MgTi2C is described by an ML-estimated bulk modulus of 113 GPa. PH21C20O2 is described by an ML-estimated Debye temperature Θ_D of 290 K. In1.7CuSe2 is described by an ML-estimated heat of formation of -0.38 eV per atom. Pt0.94Pd0.06Sb0.57Bi1.35 is described by an ML-estimated indentation hardness of 4.34 GPa. K0.425Nd0.425Fe4Sb12 (potassium neodymium iron antimonide) is described by an ML-estimated lattice thermal conductivity of 0.95 W/m·K. Sb2Se9 is described by an ML-estimated direct band gap of 1.48 eV. Ag1.1Li0.9SnS3 (silver lithium tin sulfide) is described by an ML-estimated E_g of 1.95 electron volts. Ge2H14S2O15 is described by an ML-estimated highest phonon frequency of 3116 cm^-1. CrSb2O6 is described by an ML-estimated E_g of 2.87 electron volts. Cu4Bi7O12 is described by an ML-estimated E_g of 1.65 electron volts. CsRb2WF6 is described by an ML-estimated volume per atom of 20.7 Å³. Nd2Te5O13 is described by an ML-estimated E_g of 3.74 electron volts.